cubic lanthanum hafnate (110) covered by tetragonal HgCdTe2 (001) [zincblende (100)] by ML-r2SCAN+rVV10 (remark: this method failed a lab check) -> interfacial work of separation 0.32 J m-2